# Estimates from a network trained on simulations (not calculations)

Crystal  Symmetry  Theory  Remark  Estimated minimum vertical band gap in the presence of SOC [eV]
CaMnZnP2  P2/m, No. 10  ML-r2SCAN+rVV10  -  0.75
Tl4SrCdO8  R3m  ML-hybrid DFT (HSE06)  -  0.76
CaAgLaTe3  Cmcm, No. 63  ML-r2SCAN+rVV10  -  1.30
Cs3AlSb2P  I4/m, No. 87  ML-hybrid DFT (HSE06)  -  1.23
Rb3NbReSCl9  P4/mbm, No. 127  ML-r2SCAN+rVV10  -  0.94
BaMo3S6  Amm2, No. 38  ML-r2SCAN+rVV10  -  1.02
PbCu2F8  I422, No. 97  ML-DFT (r2SCAN)  -  1.75
K2HBr  P4/nmm, No. 129  ML-hybrid DFT (HSE06)  -  4.78
LiInBr4  P212121, No. 19  ML-hybrid DFT (HSE06)  -  3.99
BaLa2Ga2As4  Pc, No. 7  ML-hybrid DFT (HSE06)  -  0.71
Sm3GaS6  Cmc21, No. 36  ML-hybrid DFT (HSE06)  4f levels left out  3.01
ZnCd3Te4  P-43m  ML-r2SCAN+rVV10  -  1.01
Cs2Re3Te6  C2/c, No. 15  ML-hybrid DFT (HSE06)  -  1.40
AgTa3O8  P21/c, No. 14  ML-DFT (r2SCAN)  -  2.62
TlPdMo2O8  Pbcn, No. 60  ML-hybrid DFT (HSE06)  -  2.05
AgBiPdS3  P212121, No. 19  ML-hybrid DFT (HSE06)  -  1.28
LiTa3W3O17  P1, No. 1  ML-DFT (r2SCAN)  -  2.97
Fr2SrAlSb2AsO11  Pnma, No. 62  ML-DFT (r2SCAN)  -  2.07
CaAl2Se4  Cccm, No. 66  ML-r2SCAN+rVV10  -  3.40
Fr3CrH6  Fm-3m, No. 225  ML-DFT (r2SCAN)  -  2.92
Na12Ac8YSc3Te24  P-1, No. 2  ML-hybrid DFT (HSE06)  -  1.97
YScH2Cl4  P-6m2, No. 187  ML-hybrid DFT (HSE06)  -  4.28
PtBrI3  Cc, No. 9  ML-r2SCAN+rVV10  -  0.73
NaAgCaCl4  Imma, No. 74  ML-hybrid DFT (HSE06)  -  4.82
MgHfTeO6  P42nm, No. 102  ML-hybrid DFT (HSE06)  -  4.44
BZT (barium zinc tantalate)  -  ML-GW (G0W0@r2SCAN)  -  5.42
Be15MnS16  I-43m, No. 217  ML-hybrid DFT (HSE06)  -  3.66
NaPtPS2  Cmc21, No. 36  ML-DFT (r2SCAN)  -  1.44
AcVO4  I41/amd, No. 141  ML-DFT (r2SCAN)  -  3.60
strontium hexafluorogermanate (SrGeF6)  C2/m, No. 12  ML-DFT (r2SCAN)  -  7.06
Sr2HfSe4  P21/m  ML-hybrid DFT (HSE06)  -  2.91
ordered KCaSb0.5P0.5  P1, No. 1  ML-hybrid DFT (HSE06)  -  2.07